Within ML-DFT-r2SCAN, Ni3Te (P63/mmc) is found to have a zero-point vibrational energy (ZPVE) of 28.9 meV/atom.
Within ML-DFT-r2SCAN, ZrNb2Si (#63) is found to have an imaginary part of the interband dielectric function at 0.75 eV of 47.1.
Ti6PtPb (Pm-3) was studied in ML-DFT-r2SCAN, where its Fermi-level DOS including spin-orbit effects equals 0.84 per eV per atom.
ordered LiUI1.5Br4.5 (#148) was studied in ML-r2SCAN+rVV10, where its energy by which FM order is favored over the best competing order equals -2 meV per magnetic atom.
Within ML-r2SCAN + SOC, Cs3NiGe4 (Pmmn) is found to have a spin splitting of the valence band of 0.00 meV.
MnAl8Sn3S16 (I4mm) was studied in ML-r2SCAN+rVV10, where its hole effective mass mh* in the (001) plane equals 2.07 mₑ.
B13N2 (#12) was studied in ML-DFT-PBEsol, where its ρ equals 2.67 g/cc.
SrAl2AgIr2 (#1) was studied in ML-DFT-r2SCAN, where its electronic density of states at the Fermi level N(EF) equals 0.359 per eV per atom.
SrGa4S7 (Pmn21) was studied in ML-DFT-r2SCAN, where its highest polar LO phonon frequency equals 423 cm^-1.
BaPuTiF9 (#83) was studied in ML-r2SCAN shifted to the HSE06 gap, where its Δn at 589 nm equals 0.028.
BaRh4Pd3 (#166) was studied in ML-DFT-r2SCAN, where its ρ equals 10.0 g/cc.
C7H7NO2S (P21/c) was studied in ML-r2SCAN+rVV10 shifted to the HSE06 gap, where its photovoltaic efficiency limit of a 0.5 μm film from direct optical transitions equals 0.1 %.